Surrogate-model predictions

At the ML-predicted HSE06 level, a complex of substitutional Ta on the Ga site and a single Sn atom replacing Ga at nearest-neighbour separation in zinc-blende GaAs (F-43m) shows a pair binding energy (Sn_Ga(+1) + Ta_Ga(0) → Sn_Ga–Ta_Ga(+1)) of 0.09 eV.